Estimates, from a fitted model

RbHgBiS3 (P21/c) (RT): ML-estimated volume per atom = 28.6 Å³

Bear in mind that NaVH2SO3 has an ML-estimated volume per atom of 13.2 Å³.